Properties predicted by machine learning for known or invented materials (not first-principles results)

Calculations on N on O's site in HfO2 [Fdd2] with ML-DD-RSH-CAM (remark: further charges may be stable) yield a (0/+) defect level above the top of the valence band of 2.64 eV. Calculations on C migration by the vacancy mechanism in Th6NiC4 [Cmcm] (path: the easiest) with ML-r²SCAN on a learned potential's paths yield an E_m of 2.12 eV.